crystal & space group & system & theory & remark & result \\
\hline
BiSn₂Ba₅ & I4/mcm & (101) facet & ML-PBEsol & - & work function φ 2.36 eV \\
amorphous Hf96Nb4 oxide & - & - & ML-r2SCAN+rVV10 & a learned potential made the glass & ΔE_form -3.69 eV per atom \\
4H SiC(101̄0) contacted by Pt₆Si₅(001) (P2₁/m) & - & - & ML-r2SCAN+rVV10 with HSE06 band edges & this method failed a lab check & electron Schottky barrier 1.85 eV \\
Mo₂O₁₁As₂ & Pnma & Sb_Mo & ML-r2SCAN with HSE06 band edges & further charges may be stable & (0/-1) defect level above the top of the valence band 2.89 eV \\
Pd₂SmSi & Pnma & (101) facet & ML-RPBE & - & RPBE ΔE_ads(*S) -2.05 eV \\
GaCuPdMg₃Sc₃ & P6̄ & - & ML-r²SCAN & - & bulk modulus K 75 GPa \\
Zr5Ti & Amm2 & (001) surface & ML-r²SCAN & - & work function φ 3.74 eV \\
amorphous Si₂₅.₄Y₈.₅La₄.₆O₄₃.₇N₁₇.₈ & - & - & an ML model of a learned potential & - & density ρ 3.79 g/cm^3 \\
amorphous Si₁₉.₉B₉.₈Ge₅.₂O₆₅ & - & - & ML-r²SCAN & a learned potential made the glass & static dielectric constant 3.94 \\
Hg₀.₄₃₇₅Zn₀.₅₆₂₅Te₀.₃₇₅Se₀.₆₂₅/Hg₀.₀₆₂₅Cd₀.₃₇₅Mg₀.₅₆₂₅S₀.₈₇₅Te₀.₁₂₅ heterojunction grown on MgSe₀.₈₇₅Te₀.₁₂₅(001) & - & - & ML-HSE06+SOC & this method failed a lab check & valence band offset ΔEv (positive if lower in Hg₀.₀₆₂₅Cd₀.₃₇₅Mg₀.₅₆₂₅S₀.₈₇₅Te₀.₁₂₅) 0.92 eV \\
amorphous AsTeSe (atomic ratio As:Te:Se = 48:24:28) & - & - & ML-r2SCAN+D3 & a learned potential made the glass & energy of formation per atom 0.06 eV per atom \\
RuO₂(110) (P4₂/mnm)/TbMg(100) (Pm3̄m) junction & - & - & ML-r2SCAN+rVV10 & this method failed a lab check & W_sep 5.69 J/m² \\